1. LaGaO3–SrSnO3 heterointerface on a (001) KNbO3 substrate: an ML model of a dielectric-dependent hybrid + spin-orbit coupling (remark: this method failed a lab check) hole barrier from the first layer into the second 0.69 eV
2. β-(In0.125Ga0.875)2O3–β-Al1.25In0.25Ga0.5O3 heterointerface on a (−201) β-In0.25Ga1.75O3 substrate: an ML model of a dielectric-dependent hybrid + spin-orbit coupling (remark: this method failed a lab check) hole barrier from the first layer into the second 0.24 eV